In place of calculations or measurements, all entries below give a machine-learned model's estimate of what the named method would yield. Some random noise has been added.

For the Ti/Ge(110) interface with a single boron atom replacing Ge (remark: an idealized interface), the estimated r2SCAN meta-GGA dopant segregation energy is -0.8 eV.
We consider a Co substitutional paired with a C substitutional (CoSi–CSi) in silicon, for which the estimated HSE06 hybrid DFT E_b for neutral pair from neutral constituents (positive means attraction) is 0.70 eV.
For an extra nitrogen atom between lattice sites at the Li/Si(111) interface (remark: an idealized interface), the dopant segregation energy (positive if the dopant prefers the semiconductor interior to every interface site) expected from estimated r2SCAN meta-GGA is -2.7 eV.
Turning to a tantalum–palladium defect pair (Ta_{i}–Pd_{i}) in alpha-aluminium oxide (R-3c, #167), the estimated HSE06 hybrid DFT pairing energy for neutral pair from neutral constituents (energy cost of separating the pair) amounts to 2.3 eV.
